Values estimated by a neural network for materials that may not exist (not simulated directly):

A strontium atom occupying an oxygen lattice site in orthorhombic SmB3O6 (samarium metaborate) (Ibam, #72) (at the chemical potential limit most favorable to the defect) was studied in ML-r²SCAN with HSE06 band edges (remark: further charges may be stable), where its formation energy with Fermi level at valence band top (charge 0) equals 6.42 eV.
Within ML-r²SCAN+rVV10 with HSE06 band edges, an yttrium atom occupying a calcium lattice site in hexagonal CaIn2P2 (P63/mmc, #194) (at the chemical potential limit most favorable to the defect) (remark: further charges may be stable) is found to have a formation energy with Fermi level at valence band top (charge 0) of 1.21 eV.
Within ML-r²SCAN with HSE06 band edges, Co on Sr's site in SrS (Fm-3m) (in the growth that favours it most) (remark: further charges may be stable) is found to have a formation energy with Fermi level at valence band top (charge 0) of 1.43 eV.
Within ML-r²SCAN with HSE06 band edges, a sulfur atom occupying a chlorine lattice site in monoclinic Cs2LiMn6P9Cl6 (P21/c, #14) (at the chemical potential limit most favorable to the defect) (remark: further charges may be stable) is found to have a formation energy with Fermi level at valence band top (charge 0) of 1.05 eV.
A lithium interstitial defect in hexagonal SiC (silicon carbide) (P63mc, #186) (at the chemical potential limit most favorable to the defect) was studied in ML-r²SCAN with HSE06 band edges (remark: further charges may be stable), where its formation energy with Fermi level at valence band top (charge 0) equals 2.70 eV.
Within ML-r²SCAN with HSE06 band edges, a gadolinium atom occupying a tin lattice site in cubic ScAuSn (F-43m, #216) (at the chemical potential limit most favorable to the defect) (remark: further charges may be stable) is found to have a formation energy with Fermi level at valence band top (charge 0) of 1.55 eV.
Within ML-r²SCAN+rVV10 with HSE06 band edges, a gadolinium atom occupying a magnesium lattice site in B3 magnesium telluride (at the chemical potential limit most favorable to the defect) (remark: further charges may be stable) is found to have a formation energy with Fermi level at valence band top (charge 0) of 1.82 eV.
Within ML-r²SCAN with HSE06 band edges, an indium atom occupying a cadmium lattice site in orthorhombic CdZn4Se4S (Imm2, #44) (at the chemical potential limit most favorable to the defect) (remark: further charges may be stable) is found to have a formation energy with Fermi level at valence band top (charge 0) of 0.97 eV.
Interstitial O in MgTi3V2Si2O16 (P21/c) (in the growth that favours it most) was studied in ML-r²SCAN with HSE06 band edges (remark: further charges may be stable), where its formation energy with Fermi level at valence band top (charge 0) equals 2.77 eV.
Within ML-r²SCAN+rVV10 with HSE06 band edges, a tin-on-sulfur antisite defect in monoclinic SnS2 (tin(IV) sulfide) (P21/c, #14) (at the chemical potential limit most favorable to the defect) (remark: further charges may be stable) is found to have a formation energy with Fermi level at valence band top (charge 0) of 1.58 eV.
A nitrogen atom occupying a phosphorus lattice site in tetragonal ZnP4 (zinc tetraphosphide) (P41212, #92) (at the chemical potential limit most favorable to the defect) was studied in ML-r²SCAN with HSE06 band edges (remark: further charges may be stable), where its formation energy with Fermi level at valence band top (charge 0) equals 1.63 eV.
Within ML-r²SCAN with HSE06 band edges, a germanium atom occupying a phosphorus lattice site in tetragonal Ga2AsP (P-4m2, #115) (at the chemical potential limit most favorable to the defect) (remark: further charges may be stable) is found to have a formation energy with Fermi level at valence band top (charge 0) of 0.95 eV.
Zr on Y's site in BaSrY2S5 (Pnma) (in the growth that favours it most) was studied in ML-r²SCAN+rVV10 with HSE06 band edges (remark: further charges may be stable), where its formation energy with Fermi level at valence band top (charge 0) equals 0.58 eV.
Within ML-r²SCAN+rVV10 with HSE06 band edges, a scandium-on-gallium antisite defect in orthorhombic Sc3GaTe6 (Cmc21, #36) (at the chemical potential limit most favorable to the defect) (remark: further charges may be stable) is found to have a formation energy with Fermi level at valence band top (charge 0) of 0.77 eV.
Within ML-r²SCAN+rVV10 with HSE06 band edges, a gallium-on-beryllium antisite defect in tetragonal BeGa2Te4 (I-4, #82) (at the chemical potential limit most favorable to the defect) (remark: further charges may be stable) is found to have a formation energy with Fermi level at valence band top (charge 0) of 0.98 eV.
Within ML-r²SCAN with HSE06 band edges, a nitrogen atom occupying an oxygen lattice site in rhombohedral CdSiO3 (cadmium metasilicate) (R3c, #161) (at the chemical potential limit most favorable to the defect) (remark: further charges may be stable) is found to have a formation energy with Fermi level at valence band top (charge 0) of 3.07 eV.